Estimated by a model fitted to DFT

film of HfRu(110) on AuSn$_{4}$(001) by ML-predicted r2SCAN+rVV10 → work of interfacial separation 2.5 J/m²
film of LaOBr(001) on NiO(100) by ML-predicted r2SCAN+rVV10 → work of interfacial separation 0.5 J/m²
film of SrBi$_{2}$Ta$_{2}$O$_{9}$(100) on Bi$_{2}$GeO$_{5}$(100) by ML-predicted r2SCAN+rVV10 → work of interfacial separation 2.6 J/m²
Pb(111) on top of MnP-structured PdSi(011) by ML-predicted r2SCAN+rVV10 (remark: this method has passed no lab check, and failed one on pairs that react) → work of separation (WoS) 1.4 J/m²
Im-3m Ta(100) on P-4m2 Ga2AsP(100) [zincblende (110)] by ML-predicted r2SCAN+rVV10 (remark: this method failed a lab check: work of separation) → work of interfacial separation 3.4 J/m²
film of YCu$_{5}$(0001) on Cu$_{3}$Ge(100) by ML-predicted r2SCAN+rVV10 → work of interfacial separation 3 J/m²
film of PtSe$_{2}$(0001) on hexagonal MoTe$_{2}$(0001) by ML-predicted r2SCAN+rVV10 (remark: this method failed a lab check: work of separation) → work of interfacial separation 0.4 J/m²
Fd-3m Si(100) on Pca21 PtGeSe(100) by ML-predicted r2SCAN+rVV10 → work of interfacial separation 2.1 J/m²
film of NbTe$_{2}$(20$\bar{1}$) on CoSi$_{2}$(111) by ML-predicted r2SCAN+rVV10 → work of interfacial separation 0.8 J/m²
film of InVO$_{4}$(010) on BaTiSi$_{3}$O$_{9}$(0001) by ML-predicted r2SCAN+rVV10 → work of interfacial separation 1.9 J/m²
film of Pd$_{2}$Si(0001) on AlN(0001)A by ML-predicted r2SCAN+rVV10 (remark: this method failed a lab check: work of separation) → work of interfacial separation 2.5 J/m²
In(101) on top of FeSi-structured CoSi(110) by ML-predicted r2SCAN+rVV10 (remark: this method has passed no lab check, and failed one on pairs that react) → work of separation (WoS) 1.6 J/m²
film of Bi$_{2}$Ru$_{2}$O$_{7}$(110) on LiOH(001) by ML-predicted r2SCAN+rVV10 (remark: this method failed a lab check: work of separation) → work of interfacial separation 0.6 J/m²
film of TiRu(111) on Pt$_{2}$B(0001) by ML-predicted r2SCAN+rVV10 → work of interfacial separation 4.1 J/m²
I4/mmm TiGa3(001) on I4/mmm Ba2ZrS4(001) by ML-predicted r2SCAN+rVV10 (remark: this method failed a lab check: work of separation) → work of interfacial separation 1.1 J/m²
I4/mcm Mo5Si3(101) on Pbcn W2C(010) by ML-predicted r2SCAN+rVV10 → work of interfacial separation 5.6 J/m²